{"compound": "Pb(111) on LiYF4(101) (scheelite structure)", "method": "ML-r2SCAN+rVV10 with HSE06 band edges", "Schottky barrier height for electrons [eV]": 3.83}
{"compound": "ordered Mg₀.₅Zn₀.₅Se", "space_group": "P-4m2", "system": "point defect Li_Mg", "method": "ML-r2SCAN+rVV10 with HSE06 band edges", "remark": "further charges may be stable", "(0/-1) charge transition level above the VBM [eV]": 0.63}
{"compound": "a-Si₁₉.₂Ta₁₁Ti₁.₃O₆₈.₅", "method": "ML-r²SCAN", "remark": "a learned potential made the glass", "estimated gap with tail states [eV]": 3.93}
{"compound": "AlCdAsSe", "space_group": "R3m", "system": "point defect Cu_Cd", "method": "an ML model of the study of a defect (r2SCAN+rVV10, against HSE06's band edges, with one trapped carrier's self-interaction removed)", "remark": "further charges may be stable", "E_form (mid-gap Fermi level, growth conditions favoring the defect) [eV]": 0.53}
{"compound": "Al₁₄Ti", "space_group": "P4₂/mnm", "system": "(0 0 1) facet", "method": "ML-r²SCAN", "work function φ [eV]": 4.23}
{"compound": "amorphous Al56B44 oxynitride with 34% N", "method": "ML-r2SCAN+rVV10", "remark": "a learned potential made the glass", "formation energy [eV per atom]": -2.26}
{"compound": "Mg3Zn2Ga4", "space_group": "P4mm", "method": "ML-r2SCAN+rVV10", "incompressibility [GPa]": 62}
{"compound": "As₂SeS₂", "space_group": "P2₁/c", "system": "point defect P_S, growth conditions most conducive to defect formation", "method": "ML-r2SCAN+rVV10 with HSE06 band edges", "remark": "further charges may be stable", "defect formation energy with EF halfway between the VBM and CBM [eV]": 1.15}
{"compound": "I dissolved in W at 400 K", "method": "ML-r²SCAN", "free energy change per solute atom on segregation from the bulk to grain boundaries [eV]": -2.37}
{"compound": "MgHg₂O₂", "space_group": "C2", "method": "ML-HSE", "estimated band gap Eg [eV]": 1.95}
{"compound": "Hg₂NaBr₅", "space_group": "P2₁/m", "method": "ML-r²SCAN", "electronic contribution to the dielectric constant": 4.03}
{"compound": "Na₄OI₂(001) (I4/mmm) deposited on K₂PdCl₄(001) (P4/mmm)", "method": "ML-r2SCAN+rVV10 with HSE06 band edges", "valence band offset ΔEv (positive if lower in K₂PdCl₄) [eV]": 0.36}
{"compound": "IrTaTe₄", "space_group": "Cm", "method": "ML-r²SCAN", "G [GPa]": 17.9}
{"compound": "Rb4V2O7", "space_group": "P212121", "method": "ML-r²SCAN", "incompressibility [GPa]": 28.5}
{"compound": "Mn₂S", "space_group": "P-31m", "system": "(2-1-11) facet", "method": "ML-r²SCAN", "work function φ [eV]": 3.95}
{"compound": "PoO₂H", "space_group": "P2₁/m", "method": "ML-HSE", "estimated band gap Eg [eV]": 3.09}